Rough figures, taken from calculations and perturbed at random

With approximate r2SCAN, we obtain for zirconium hopping via vacancies in BN (F-43m) (zinc-blende, on B's site, paired with a vacancy of B, charge -2) a migration barrier (in all three dimensions) of 4.96 eV.

With approximate r2SCAN, we obtain for interstitially diffusing Ti in charge state 0 in BAs (zinc-blende, unpaired electrons: 2) a hopping barrier for long-range diffusion (in all three dimensions) of 2.64 eV.

With approximate r2SCAN, we obtain for interstitial Al in the +3 charge state in Hf0.5Zr0.5O2 in hafnia's polar orthorhombic form, with Hf and Zr in alternate (001) planes a migration energy (along [1 0 0]) of 2.23 eV.

Calculations on Zn-site Li with an adjacent Zn vacancy in charge state -3 in zinc-blende ZnSe with approximate r2SCAN (remark: The guest and the vacancy have formal charges of one sign, so they may repel, and be kept together only by the definition) yield an energy barrier for diffusion (excluding formation) (in all three dimensions) of 1.32 eV.

With approximate r2SCAN, we obtain for N migration by the interstitial mechanism in GeO2 (P42/mnm) (rutile, charge +1) a migration barrier (in all three dimensions) of 0.71 eV.

With approximate r2SCAN, we obtain for diffusing Ag interstitials in charge state +1 in HfSiO4 (zircon-type) a migration barrier (along [0 0 1]) of 0.21 eV.

Calculations on Ca hopping via vacancies in YOF (R-3m) (rhombohedral, on Y's site, paired with a vacancy of Y, charge -4) with approximate r2SCAN (remark: The guest and the vacancy have formal charges of one sign, so they may repel, and be kept together only by the definition) yield an energy barrier for diffusion (excluding formation) (within the (0 0 1) plane) of 3.37 eV.

Calculations on Mo in interstitial configuration [0] in SiC (3C) with approximate HSE06 yield a migration barrier (in all three dimensions) of 2.85 eV.

Calculations on Ru migration by the interstitial mechanism in AlN (P63mc) (wurtzite, charge +2) with approximate r2SCAN yield a migration barrier (within the (0 0 1) plane) of 3.19 eV.

Calculations on Cr(i) with charge +1 in SiGe (F-43m) (ordered zinc-blende, unpaired electrons: 5) with approximate r2SCAN yield a diffusion barrier (in all three dimensions) of 0.73 eV.

With approximate HSE06, we obtain for N_S + V_S complex in the +1 charge state in bulk 2H-WS2 a migration barrier (within the (0 0 1) plane) of 3.12 eV.

Calculations on Ni(Ti) diffusing via V(Ti) in rock-salt TiC with approximate r2SCAN (remark: The search reached its limit of time before it had tried every likely hop, so a lower path is likelier than usual; The C atoms round a vacancy of Ti can bond to each other in many ways, of which a search meets only some) yield a migration enthalpy (in all three dimensions) of 6.71 eV.

With approximate HSE06, we obtain for interstitial vanadium diffusion in θ-Al2O3 (2+ charge state, unpaired electrons: 3) (remark: r2SCAN's barrier changed by +0.36 eV from the smaller supercell to the larger, so it may not be converged in the cell's size; By the program's test, r2SCAN's top is a crossing of two electronic states, and not a smooth saddle) a migration barrier along [0 1 0] of 0.45 eV.

Calculations on diffusing As interstitials, q = +3 in Ga2O3 (β-phase) with approximate r2SCAN yield a rate-limiting migration barrier (along [0 1 0]) of 0.58 eV.

Calculations on interstitial Na diffusion in InP (F-43m) (zinc-blende, charge +1) with approximate r2SCAN yield a kinetic barrier to long-range diffusion (in all three dimensions) of 0.65 eV.

Calculations on the F interstitial in the -1 charge state in SrTiO3 (tetragonal) with approximate r2SCAN yield a long-range migration barrier (within the (1 1 0) plane) of 0.56 eV.